- amorphous As18Ga11Sb15Se56: ML-r2SCAN+rVV10 (remark: a learned potential made the glass) Young's modulus (Y) 21.1 GPa
- Sr8Sn8Te7Se2S7 (I4_1/amd, #141): ML-DFT-r2SCAN effective mass (holes) 0.243 m₀
- VNiGa2 (P4/mmm, #123): ML-DFT-r2SCAN formation energy from the elements -0.33 eV per atom
- ordered CaSe0.75S0.25 (C2/c, #15): ML-DD-r2SCANH with spin-orbit coupling predicted Eg 3.76 eV
- a-Hf0.8Zr0.1P0.1O2.05: ML-r2SCAN+rVV10 (remark: a learned potential made the glass) formation energy -3.59 eV per atom
- LiMnRh4Al6 (P-3m1): ML-DFT-r2SCAN Drude plasma energy ħΩ_p 4.13 eV
- a-Ti0.69Ta0.25Ba0.06O2.06: ML-r2SCAN+rVV10 (remark: a learned potential made the glass) gravimetric density 5.25 g/cm3
- In3CrF6 (P4/mnc): ML-r2SCAN+U effective mass (holes) 1.61 m₀
- Rb2SrPb2UO9 (P-3c1), temperature: 300: ML-DFT-r2SCAN average lattice thermal conductivity κL at 300 K without isotope scattering (Boltzmann transport equation, r2SCAN) 2.91 W/m·K
- ZnO(10-10) with a CaGe overlayer: ML-r2SCAN with HSE06 band edges (remark: this method failed a lab check) ΦBn -0.33 eV
- Y4Sc2GaS7 (C2/m): ML-DFT-HSE06 predicted Eg 0.00 eV
- amorphous Hf48Si32Mg13Ti7 oxide: ML-r2SCAN+rVV10 (remark: a learned potential made the glass) formation energy -3.36 eV per atom
- LaBi3S6 (P2_1/m, #11), neutral bismuth-site vacancy, in the bismuth-rich limit: ML-r2SCAN+rVV10 defect formation energy 3.07 eV
- lutetium aluminum garnet (Lu3Al5O12), substitutional cerium impurity at the lutetium site: ML-r2SCAN with HSE06 band edges (remark: further charges may be stable) (+/0) defect level above the top of the valence band 3.47 eV
- K(110) bonded to SnO2(110): ML-r2SCAN+rVV10 with HSE06 band edges ΦBn -0.73 eV
- HfTaTi3Nb3O18 (P2_1/m, #11): ML-r2SCANh (remark: without LO-TO splitting) highest Γ-point phonon frequency 942 1/cm
- Zr3Au on ZnO(10-10): ML-r2SCAN with HSE06 band edges (remark: this method failed a lab check) ΦBn -0.27 eV
- Ca3PbNiO6 (R-3c): ML-r2SCAN+U and HSE06 high-frequency dielectric constant 4.12
- ML WSSe (Se side down) contacted by Rh(100): ML-r2SCAN+rVV10 with HSE06 band edges (remark: this method failed a lab check) ΦBn 1.11 eV
- AlAs0.3125P0.6875/Hg0.375Zn0.625S on GaAs(110): ML-HSE06 + spin-orbit coupling (remark: this method failed a lab check) conduction band offset (Hg0.375Zn0.625S relative to AlAs0.3125P0.6875) -0.68 eV
- Ca2MoRe2O12 (C2/c, #15), temperature: 300: ML-DFT-r2SCAN average lattice thermal conductivity κL at 300 K without isotope scattering (Boltzmann transport equation, r2SCAN) 1.16 W/m·K
- orthorhombic NdRhO3(001) with a rhombohedral Al2O3(01-12) overlayer: ML-r2SCAN+rVV10 (remark: this method failed a lab check) work of interfacial separation 2.14 J/m^2
- a-S0.92Si0.08: ML-r2SCAN+D3 (remark: a learned potential made the glass) formation energy -0.13 eV per atom
- MnNiC (Pmn2_1, #31), Ni–Mn exchange defect, charge: 0: ML-DFT-r2SCAN defect formation energy E_form of a closely spaced antisite pair 0.86 eV